# Output of a DFT surrogate for possibly hypothetical materials (not simulated directly)

[ML-PBEsol] Rh2ZnAl (P4/mmm, no. 123): electron-phonon resistivity at 300 K = 3.96 micro-ohm cm
[ML-r2SCAN] SrFeSi2Rh2 (I4/mmm): electron-phonon resistivity at 300 K = 29.0 micro-ohm cm